{"compound": "SrTi2RuSb", "space_group": "#129", "method": "ML-HSE06 hybrid DFT", "estimated VBM–CBM gap [eV]": 0.00}
{"compound": "Sr2Ru3F10", "space_group": "R-3m", "method": "ML-HSE06 hybrid DFT", "estimated VBM–CBM gap [eV]": 2.53}
{"compound": "Cs2KRb4LaBr10", "space_group": "#14", "method": "ML-HSE06 hybrid DFT", "estimated VBM–CBM gap [eV]": 5.56}
{"compound": "Y8Sn3GeTe4", "space_group": "#166", "method": "ML-HSE06 hybrid DFT", "estimated VBM–CBM gap [eV]": 0.00}
{"compound": "CrVS4", "space_group": "#12", "method": "ML-HSE06 hybrid DFT", "estimated VBM–CBM gap [eV]": 0.00}
{"compound": "Ho3Ge2O8Br", "space_group": "#46", "method": "ML-HSE06 hybrid DFT", "remark": "4f levels left out", "estimated VBM–CBM gap [eV]": 5.00}
{"compound": "Cu2HgCaSe2S2", "space_group": "Cc", "method": "ML-HSE06 hybrid DFT", "estimated VBM–CBM gap [eV]": 0.00}
{"compound": "eulytite-type BGO", "method": "ML-HSE06 hybrid DFT", "estimated VBM–CBM gap [eV]": 5.05}
{"compound": "La2ZrNbN5", "space_group": "#36", "method": "ML-HSE06 hybrid DFT", "estimated VBM–CBM gap [eV]": 1.28}
{"compound": "Ba7Ga2O10", "space_group": "#12", "method": "ML-HSE06 hybrid DFT", "estimated VBM–CBM gap [eV]": 4.52}
{"compound": "Ba7Ti2Ta4O21", "space_group": "R-3m", "method": "ML-HSE06 hybrid DFT", "estimated VBM–CBM gap [eV]": 4.27}
{"compound": "C6H16Cl2N2O3", "space_group": "#4", "method": "ML-HSE06 hybrid DFT", "estimated VBM–CBM gap [eV]": 6.65}
{"compound": "K3BAs2", "space_group": "C2/c", "method": "ML-HSE06 hybrid DFT", "estimated VBM–CBM gap [eV]": 2.20}
{"compound": "RbAg3TeSe", "space_group": "#12", "method": "ML-HSE06 hybrid DFT", "estimated VBM–CBM gap [eV]": 0.72}
{"compound": "LaCr6Se8", "space_group": "#148", "method": "ML-HSE06 hybrid DFT", "estimated VBM–CBM gap [eV]": 0.00}
{"compound": "Na6Mn2AlO3F7", "space_group": "#156", "method": "ML-HSE06 hybrid DFT", "estimated VBM–CBM gap [eV]": 2.98}